Every entry in this file is a machine-learned estimate of what the listed functional would return, not a calculated or measured result. Some random noise has been added.

Using ML-predicted HSE06, we find that the neutral complex binding energy for Sb on the Ge sublattice directly beside a substitutional Fe atom in germanium is 1.4 eV.
Result for the nearest-neighbour configuration of interstitial Al and an extra Li atom between lattice sites in SiGe, ordered as zinc blende (the real alloy is random), ML-predicted HSE06 level, binding energy (cost of moving the two defects far apart, all species neutral): 0.56 eV.
We consider a complex of Sb substituting for Ge and one Pd atom in place of a host Ge atom at nearest-neighbour separation in SiGe, ordered as zinc blende (the real alloy is random), for which the ML-predicted HSE06 binding energy (energy released when two neutral defects form a neutral pair) is about 1.1 eV.
Estimated association energy (energy released on pairing, with all species neutral) for an interstitial Li atom adjacent to Sc on the Si sublattice in SiGe, ordered as zinc blende (the real alloy is random) (ML-predicted HSE06): 1.1 eV.
Based on ML-predicted HSE06, the association energy (energy released on pairing, with all species neutral) for a complex of Sn occupying one Si site and the W interstitial at nearest-neighbour separation in Si is estimated at 0.3 eV.
The ML-predicted HSE06 pair binding energy (neutral charge states, negative if unbound) for the first-neighbour pair formed by the H-on-Ge substitution and Te occupying one Ge site in Ge is 2.4 eV.
Turning to a complex of a single Ge atom replacing Si and one Zr atom in an interstitial position at nearest-neighbour separation in silicon, the ML-predicted HSE06 neutral binding energy (referenced to the two isolated neutral defects, positive if pairing is favoured) amounts to 0.2 eV.
If you need the sequential binding energy (energy with which the preformed neutral cluster holds one further neutral interstitial) for interstitial F held at a monovacancy with three Al substituted in its first shell in germanium, ML-predicted HSE06 gives about 3.3 eV.
Modelling the nearest-neighbour pair of a single Be atom replacing Si and one Br atom in place of a host Si atom in SiGe, ordered as zinc blende (the real alloy is random) with ML-predicted HSE06, one finds that the neutral complex binding energy is 2.0 eV.
With the ML-predicted HSE06 functional, the interstitial-to-cluster binding energy for Si (Fd-3m) containing an extra Mo atom between lattice sites attached to a vacancy whose nearest neighbours include four Be (remark: all defects neutral) works out to 2.5 eV.
Note on the Cl_Ge substitutional defect next to a single Te atom replacing Ge in germanium: complex binding energy (sum of the two neutral formation energies minus that of the neutral pair) with ML-predicted HSE06 is 2.07 eV.
Estimated pair stabilization energy (energy saved by combining two neutral defects into a neutral complex) for SiGe (F-43m) containing an interstitial Cr atom and the Sc interstitial as nearest neighbours (ML-predicted HSE06): about 0.93 eV.
The trap binding energy (last interstitial only, all species neutral, positive if trapped) for the complex formed when the Na interstitial joins a cluster of two Te substituted next to a vacancy in Si (Fd-3m), according to ML-predicted HSE06, is 1.5 eV.
The ML-predicted HSE06 value of the pair binding energy (energy of the isolated neutral defects minus that of the neutral pair) for an extra Cu atom between lattice sites and a single Be atom replacing Ge on neighbouring sites in SiGe (F-43m) is 1.9 eV.
